Estimates for ideal, clean interfaces

{"compound": "CoF₂(100) on top of BeSiN₂(010)", "method": "ML-predicted r²SCAN+rVV10", "work of separation W_sep [J/m2]": 1.75}